Within ML-HSE06, amorphous germanium-arsenic-selenium-sulfur (21 at.% Ge, 15 at.% As, 56 at.% Se and 8 at.% S) (remark: a learned potential made the glass) is found to have an estimated bandgap without tail states of 2.4 eV.
Within an ML model of the study of a defect (r2SCAN, against HSE06's band edges), a B substitutional on Si in SiC (P63mc) (remark: further charges may be stable) is found to have a defect formation energy (DFE) with EF at the center of the band gap, under defect-favoring growth conditions of 1.5 eV.
Within ML-r2SCAN, Ca2ZnSn2O7 (P-421m) (remark: without LO-TO splitting) is found to have a highest optical phonon frequency at Γ of 739 cm⁻¹.
Within ML-r2SCAN, amorphous Si23.9Al12.6Y2.7O40.7N20.1 (remark: a learned potential made the glass) is found to have a ΔEf of -2.3 eV atom⁻¹.
a CdSe/ZnCdSe (Zn content 6.25%) heterostructure, strained to GaAs0.125Sb0.875 (110) was studied in ML-HSE06 + spin-orbit coupling (remark: this method failed a lab check), where its hole barrier from the first layer into the second layer equals 0.0 eV.
Within ML-r2SCAN, Ac4Ge2O7S3 (I41/amd) is found to have an electron band mass of 0.5 m_0.
amorphous Ge25Ba27Se48 was studied in ML-r2SCAN+rVV10 (remark: a learned potential made the glass), where its energy of formation equals -1.0 eV atom⁻¹.
The (010) facet of Sr6In2P4SeS18 (P-1) was studied in ML-r2SCAN+D4, where its surface formation energy equals 0.4 J/m2.